Within ML-DFT-r2SCAN, CsTlW2O8 (P-3) is found to have a mean electron mass of 3 electron masses.

Within ML-DFT-r2SCAN, MgTi2O5 (C2/m) is found to have a mean electron mass of 1.6 electron masses.

Ag5Ge2IrO4F8 (#198) was studied in ML-DFT-r2SCAN, where its mean electron mass equals 0.5 electron masses.

Within ML-r2SCAN+rVV10, Cs32K7RbI40 (#139) is found to have a mean electron mass of 0.4 electron masses.